Estimates, from a fitted model

# ML-estimated elastic modulus [gigapascals]
Ce0.77La0.23O1.915, 200
Cr6Ni3Hg2S13, 90
Na2PbO3, 100
Ge0.63Ga0.37, 90
Nb2Y3 (P63/mmc), 63
DyRu2SiC0.96N0.04, 210
Y2CdSi2, 150
Ti0.92W0.08C, 480
Ni0.39V0.61Si, 260
Cl3H12KO2 (Cmcm), 18
Re0.9Fe0.1, 440
Zr0.8Nb0.2C, 440
Pr3AgO, 80
CaSiTe3, 33
Gd4Se3O4 (C2/m, monoclinic), 90
YGa2C2, 230
Ti0.9Mo0.1Ta, 110
Hf2V2C3N, 420
Pt3Se8, 76
LiInSi, 90
Ba0.92Ni4Sb3.7Sn8.3, 100
Dy6Al7Ni12B3Mo3, 160
Fe0.19SiGe0.81, 180
Zr4Mn2Ir9, 280
Lu7Hf3N3O7, 250
LiLuSiO4, 160
Ti4ZrIn4N (Fm-3m, cubic), 160
HfZrTaTiVC5, 440
CuCo3, 190
Ba0.92Ni4Sb11.12Sn0.88, 110
Tm2Cr2C3, 210